Surrogate-model predictions

HfO2 (Pca21), diffusion of interstitial As, polar orthorhombic, q = +1
functional: surrogate r²SCAN
migration barrier: 1.41 eV

CaF2 (Fm-3m), Ta migration by the interstitial mechanism, fluorite-type, charge +2
functional: estimated HSE
migration barrier: 2.22 eV

Cu2O (Pn-3m), diffusion of interstitial Mo, cuprite, q = +2
functional: ML-r²SCAN
migration barrier: 1.07 eV

YF3 (Pnma), La migration by the interstitial mechanism, orthorhombic, charge +3
functional: ML-estimated HSE
migration barrier: 1.93 eV